A fitted model's guesses for real and hypothetical materials:

orthorhombic Ba2CoF6 (110) surface (space group Cmce, no. 64), from the bulk band edges by ML-DFT-HSE06 -> conduction band minimum below the vacuum level 0.94 eV
orthorhombic Ba2Ge (001) surface (space group Pnma, no. 62), from the bulk band edges by ML-DFT-r2SCAN -> conduction band minimum below the vacuum level 1.74 eV
monoclinic SrAs2O4 (40-1) surface (space group C2, no. 5), from the bulk band edges by ML-r²SCAN+rVV10 -> conduction band minimum below the vacuum level 1.88 eV
monoclinic Y2Si2O7 (YPS) (space group C2/m, no. 12), (110) slab, from the bulk band edges by ML-DFT-r2SCAN -> conduction band minimum below the vacuum level 1.66 eV
triclinic Ca5(SbO4)3F (001) surface (space group P-1, no. 2), from the bulk band edges by ML-DFT-r2SCAN -> conduction band minimum below the vacuum level 2.84 eV
triclinic Gd3SiO7 (102) surface (space group P-1, no. 2), from the bulk band edges by ML-DFT-HSE06 -> conduction band minimum below the vacuum level 3.67 eV
tetragonal ZrCO4 (110) surface (space group I4_1/a, no. 88), from the bulk band edges by ML-DFT-r2SCAN -> conduction band minimum below the vacuum level 3.49 eV
orthorhombic FeSc2N3 (310) surface (space group Cmc2_1, no. 36), from the bulk band edges by ML-DFT-r2SCAN -> conduction band minimum below the vacuum level 2.60 eV
tetragonal CoFeCrO4 (110) surface (space group P4_1, no. 76), from the bulk band edges by ML-r²SCAN+U -> conduction band minimum below the vacuum level 3.65 eV
cubic HgSc2O4 (111) surface (space group Fd-3m, no. 227), from the bulk band edges by ML-DFT-r2SCAN -> conduction band minimum below the vacuum level 2.84 eV
rhombohedral La6WO12 (0001) surface (space group R-3, no. 148), from the bulk band edges by ML-DFT-r2SCAN -> conduction band minimum below the vacuum level 2.18 eV
SrBr2 (space group P-3m1), (0001) surface, from the bulk band edges by ML-DFT-HSE06 -> conduction band minimum below the vacuum level 2.42 eV
monoclinic Sr2YCl7 (001) surface (space group P2_1/c, no. 14), from the bulk band edges by ML-r²SCAN+rVV10 -> conduction band minimum below the vacuum level 2.08 eV
triclinic Zn2WO4 (01-1) surface (space group P-1, no. 2), from the bulk band edges by ML-DFT-r2SCAN -> conduction band minimum below the vacuum level 4.11 eV
monoclinic Ca2SnZnTe4 (001) surface (space group P2/m, no. 10), from the bulk band edges by ML-DFT-HSE06 -> conduction band minimum below the vacuum level 3.55 eV
monoclinic LaS2 (lanthanum disulphide) (space group P2_1/c, no. 14), (001) slab, from the bulk band edges by ML-DFT-r2SCAN -> conduction band minimum below the vacuum level 3.69 eV
orthorhombic NiSO4 (nickelous sulfate) (space group Cmcm, no. 63), (150) slab, from the bulk band edges by ML-r²SCAN+U -> conduction band minimum below the vacuum level 4.63 eV
monoclinic ZnAl2Se2S2 (021) surface (space group C2, no. 5), from the bulk band edges by ML-DFT-HSE06 -> conduction band minimum below the vacuum level 3.80 eV
AlPO4 (space group I41md), (107) surface, from the bulk band edges by ML-DFT-HSE06 -> conduction band minimum below the vacuum level 2.27 eV
monoclinic CsCu2Y3S6 (10-1) surface (space group C2/m, no. 12), from the bulk band edges by ML-r²SCAN+rVV10 -> conduction band minimum below the vacuum level 3.22 eV
tetragonal Ga2Po2S (101) surface (space group I4_1md, no. 109), from the bulk band edges by ML-DFT-HSE06 -> conduction band minimum below the vacuum level 3.89 eV
rhombohedral InSe (indium(II) selenide) (space group R3m, no. 160), (10-11) slab, from the bulk band edges by ML-DFT-HSE06 -> conduction band minimum below the vacuum level 4.43 eV
tetragonal BeAs2 (111) surface (space group P4_12_12, no. 92), from the bulk band edges by ML-DFT-r2SCAN -> conduction band minimum below the vacuum level 4.06 eV
monoclinic CaLa4O7 (110) surface (space group C2/c, no. 15), from the bulk band edges by ML-DFT-r2SCAN -> conduction band minimum below the vacuum level 0.42 eV
orthorhombic CsLaCdTe3 (011) surface (space group Cmcm, no. 63), from the bulk band edges by ML-DFT-HSE06 -> conduction band minimum below the vacuum level 2.90 eV
Bi(OH)2F (space group Pmmn), (001) surface, from the bulk band edges by ML-DFT-HSE06 -> conduction band minimum below the vacuum level 2.06 eV
orthorhombic MgAlMoO4 (001) surface (space group Imma, no. 74), from the bulk band edges by ML-r²SCAN+U -> conduction band minimum below the vacuum level 2.07 eV
triclinic MgTeSeS4 (011) surface (space group P-1, no. 2), from the bulk band edges by ML-DFT-r2SCAN -> conduction band minimum below the vacuum level 4.79 eV
trigonal KNaGa8SeO14 (01-12) surface (space group P-3m1, no. 164), from the bulk band edges by ML-DFT-r2SCAN -> conduction band minimum below the vacuum level 3.27 eV
monoclinic Ag2CdSiTe2S2 (110) surface (space group C2, no. 5), from the bulk band edges by ML-r²SCAN+rVV10 -> conduction band minimum below the vacuum level 4.37 eV
CaAl2SiO6 (space group P2/c), (110) surface, from the bulk band edges by ML-DFT-HSE06 -> conduction band minimum below the vacuum level 1.79 eV
RaCa6O(PO4)4 (space group R-3m), (11-20) surface, from the bulk band edges by ML-DFT-r2SCAN -> conduction band minimum below the vacuum level -0.64 eV